README: all listed values are machine-learned estimates of what the stated method would give and should not be cited as calculations or measurements. Some random noise has been added.

If ML-predicted HSE06 is used for the 1NN complex of one F atom adsorbed on the sheet with the W monovacancy in WSe₂ monolayer, the resulting neutral-pair binding energy is 1.6 eV.
The ML-predicted HSE06 data give the binding energy E_b for neutral defects (positive if bound) for the Zn-vacancy pair (Zn(i)–V(Ge)) in quartz-type germanium(IV) oxide as about 7.34 eV.
The ML-predicted HSE06 binding energy E_b (neutral pair from neutral constituents, energy cost of separating the pair) for the Ru-H pair (Ru_In–H_P) in ZB indium(III) phosphide is 0.2 eV.
If ML-predicted HSE06 is used for a Cu<sub>Ga</sub>-Si<sub>N</sub> pair in alpha-GaN, the resulting binding energy (positive if they attract) (between neutral defects) is 2.32 eV.
The ML-predicted HSE06 number for the association energy (energy released on pairing, with all species neutral) of MoSe₂ monolayer with the Au_Mo substitutional defect sitting right next to one Ru atom adsorbed on the sheet is 3.4 eV.
For the N_i-Zr_Hf associate in zircon-type hafnium silicate, we find the ML-predicted HSE06 binding energy (positive if they attract) (between neutral defects) to be about 0.7 eV.
For Bi on N's site next to interstitial Al in h-BN (P63/mmc), the ML-predicted HSE06 binding energy (positive if they attract) (between neutral defects) is 1.2 eV.
According to ML-predicted HSE06, the complex binding energy (neutral pair from neutral constituents, positive = bound) for Ti on the B site paired with W on the B site in zinc blende boron arsenide equals -0.1 eV.
Evaluating the complex binding energy (isolated defects minus complex) for neutral defects for a defect pair of a vanadium-for-Zn substitution and C at an interstitial site in zincblende ZnS with ML-predicted HSE06 gives 4.4 eV.
If you need the pair binding energy (> 0 is attractive) for neutral pair from neutral constituents for a Na atom occupying a Zr lattice site paired with an O monovacancy in ordered Hf0.5Zr0.5O2 (Pc, ordered alloy phase), ML-predicted HSE06 gives 7.2 eV.
Applied to the (W_{i} + Na_{i}) complex in GaP, ML-predicted HSE06 gives the pair binding energy (positive means attraction) for neutral defects as 0.6 eV.
For the (Auᵢ + Liᵢ) complex in wurtzite AlN, we find the ML-predicted HSE06 E_bind (positive if bound) for neutral pair from neutral constituents to be 3.6 eV.
Going by ML-predicted HSE06, the Eb for neutral pair from neutral constituents (isolated defects minus complex) for the Hf–Ag complex (Hf_{Be}–Ag_{i}) in bromellite (BeO) should be 0.1 eV.
Within ML-predicted HSE06, the binding energy (positive if they attract) (between neutral defects) for the Br_C-F_C complex in diamond (carbon) comes to 6.3 eV.
